Surrogate-model predictions

tetragonal RbAlF4(100) on orthorhombic InI(001)
functional: estimated r²SCAN+rVV10
work of separation: 0.35 J/m²

orthorhombic FeAl3Si2(001) on orthorhombic Zn2SnO4(001) [spinel (100)]
functional: estimated r²SCAN+rVV10
remark: this method failed a lab check: work of separation
work of separation: 2.79 J/m²

monoclinic ZnSiO3(100) on trigonal Pr2O3(0001)
functional: estimated r²SCAN+rVV10
work of separation: 1.41 J/m²

tetragonal WO3(001) on pyrochlore La2Sn2O7(100)
functional: estimated r²SCAN+rVV10
work of separation: 1.19 J/m²

tetragonal Zr3GeO8(001) on rhombohedral BaGeF6(10-10)
functional: estimated r²SCAN+rVV10
work of separation: 0.57 J/m²

Pm-3m CoAl(110) on Im-3m Ir3Ge7(110)
functional: estimated r²SCAN+rVV10
work of separation: 3.16 J/m²

marcasite-type CuSe2(010) on TaN(10-10) [P-62m]
functional: estimated r²SCAN+rVV10
work of separation: 2.65 J/m²

orthorhombic ZrGe2(001) on rhombohedral InF3(10-14)
functional: estimated r²SCAN+rVV10
remark: this method failed a lab check: work of separation
work of separation: 1.47 J/m²